A fitted model's guesses (not simulated directly).

SrIrGa4 (Pmma), Ga/Ir site exchange, charge: 0 by ML-r2SCAN meta-GGA → ΔE for site exchange of a nearby atom pair 1.7 eV
Sr5AlTi4O15 (Cm), Al/Ti site exchange, charge: 0 by ML-r2SCAN meta-GGA → ΔE for site exchange of a nearby atom pair -0.2 eV
GaGe2 (Cmcm), Ge and Ga on each other's sites, charge: 0 by ML-r2SCAN meta-GGA → ΔE for site exchange of a nearby atom pair 0.4 eV
Sr4CuO5 (I-4), Cu/Sr site exchange, charge: 0 by ML-r2SCAN meta-GGA → ΔE for site exchange of a nearby atom pair 2.0 eV
Pd3BiSb2 (Cmcm), Sb/Pd site exchange, charge: 0 by ML-r2SCAN meta-GGA → ΔE for site exchange of a nearby atom pair 2.0 eV
Mg2ZnGa6S12 (Fd-3m), Ga/Zn site exchange, charge: 0 by ML-r2SCAN meta-GGA → ΔE for site exchange of a nearby atom pair 0.4 eV
Y3GaSb4 (P-43m), Ga and Y on each other's sites, charge: 0 by ML-r2SCAN+rVV10 → ΔE for site exchange of a nearby atom pair 1.8 eV
MgFeSb2 (P4/nmm), Fe/Sb site exchange, charge: 0 by ML-r2SCAN meta-GGA → ΔE for site exchange of a nearby atom pair 2.4 eV
PAu (P4/mmm), Au and P on each other's sites, charge: 0 by ML-r2SCAN meta-GGA → ΔE for site exchange of a nearby atom pair 1.5 eV
Ti3Zn2Ag2O10 (Pmmn), Ti/Zn site exchange, charge: 0 by ML-r2SCAN meta-GGA → ΔE for site exchange of a nearby atom pair 0.3 eV
LaAg3Ga3 (P21/m), Ga/La site exchange, charge: 0 by ML-r2SCAN meta-GGA → ΔE for site exchange of a nearby atom pair 2.1 eV
CeIr2C2 (Fddd), C/Ir site exchange, charge: 0 by ML-r2SCAN meta-GGA → ΔE for site exchange of a nearby atom pair 3.7 eV